Surrogate-model predictions

Formula & Space group & Case & Theory & Result \\
\hline
YOF & - & interstitially diffusing Sb [+1], rhombohedral & ML-predicted HSE06 & kinetic barrier to long-range diffusion 1.48 eV \\
Sc2O3 & Ia-3 & 0 state of diffusing Pd interstitials, bixbyite & surrogate HSE06 & energy barrier for diffusion (excluding formation) 0.98 eV \\
LiTaO3 & R3c & Se migration by the interstitial mechanism, rhombohedral, charge -2 & estimated HSE06 & migration enthalpy 1.22 eV \\
W & Im-3m & Sb_W–V_W pair, bcc & surrogate r2SCAN & kinetic barrier to long-range diffusion 2.31 eV \\
4H-SiC & - & interstitially diffusing P, q = 0 & estimated HSE06 & migration barrier 1.54 eV \\
diamond & - & diffusing As interstitials with charge 0 & ML-predicted r2SCAN & migration barrier 4.21 eV \\
ZrO2 & P42/nmc & diffusing Fe interstitials with charge +3, tetragonal & ML-r2SCAN & migration enthalpy 2.33 eV \\
Al2O3 & R-3c & Cl_i, q = +3, corundum & ML-r2SCAN & rate-limiting migration barrier 2.71 eV \\
TiSi2 & Fddd & Al_Si bound to a nearest-neighbour Si vacancy, C54 & ML-estimated r2SCAN & rate-limiting migration barrier 1.09 eV \\
orthorhombic YF3 & - & N_F–V_F pair with charge -1 & estimated r2SCAN & energy barrier for diffusion (excluding formation) 0.91 eV \\
In2O3 & - & W_In bound to a nearest-neighbour In vacancy in the -2 charge state, bixbyite & estimated HSE06 & kinetic barrier to long-range diffusion 3.15 eV \\
CaF2 & Fm-3m & Ta_Ca + V_Ca complex, q = 0, fluorite-type & ML-r2SCAN & kinetic barrier to long-range diffusion 2.79 eV \\
BeO & P63mc & 0 state of Hf on the Be site paired with a Be vacancy, wurtzite & estimated HSE06 & diffusion barrier 2.44 eV \\
Y2O3 & Ia-3 & migration of interstitial As, bixbyite, charge +5 & estimated HSE06 & activation energy for migration 2.35 eV \\
SrTiO3 & I4/mcm & +1 state of diffusing F interstitials, tetragonal & estimated r2SCAN & migration energy 1.68 eV \\
quartz-type GeO2 & - & Mo(i) in charge state +3 & estimated r2SCAN & rate-limiting migration barrier 1.2 eV \\
Cu2O & Pn-3m & interstitial W diffusion, cuprite, charge 0 & estimated r2SCAN & migration enthalpy 0.85 eV \\
wurtzite ZnO & - & N_i, q = -1 & ML-HSE06 & activation energy for migration 1.74 eV \\
Ge & - & interstitially diffusing W in the +2 charge state, diamond-cubic & surrogate r2SCAN & migration barrier 1.1 eV \\
AlAs & F-43m & Br migration by the interstitial mechanism, zinc-blende, charge -1 & ML-HSE06 & diffusion barrier 1.15 eV \\
orthorhombic NiSi & - & substitutional Bi on the Ni sublattice diffusing with a Ni vacancy & ML-r2SCAN & migration barrier 2.63 eV \\
ZnSe & - & interstitially diffusing Sb, q = -1, zinc-blende & surrogate HSE06 & migration energy 0.75 eV \\
hafnon, HfSiO4 & - & Co interstitial, q = +3 & estimated r2SCAN & migration barrier 0.94 eV \\
bulk 2H-WS2 & - & Sn(i) [+1] & ML-predicted r2SCAN & hopping barrier for long-range diffusion 1.39 eV \\
monoclinic HfO2 & - & diffusing P interstitials carrying total charge +3 & ML-estimated HSE06 & migration barrier 2.71 eV \\
La2O3 & - & interstitial Co with charge +3, hexagonal & ML-HSE06 & energy barrier for diffusion (excluding formation) 1.34 eV \\
bulk 2H-tungsten diselenide & - & interstitial vanadium diffusion, +3 charge state & estimated r2SCAN & migration barrier 1.34 eV \\
litharge-type SnO & - & Hf_int [+2] & ML-predicted HSE06 & migration energy 1.42 eV \\
GaP & F-43m & Mo migration by the interstitial mechanism, zinc-blende, charge +1 & surrogate HSE06 & energy barrier for diffusion (excluding formation) 1.3 eV \\
TiN & Fm-3m & Pd substituting N and migrating via a N vacancy, rock-salt & ML-estimated r2SCAN & kinetic barrier to long-range diffusion 3.41 eV \\
Ga2O3 & C2/m & Sb atom at an interstitial site carrying total charge +1, β-phase & estimated r2SCAN & migration energy 0.47 eV \\
zinc-blende InP & - & Mn_int in charge state +1 & ML-estimated r2SCAN & migration barrier 0.64 eV \\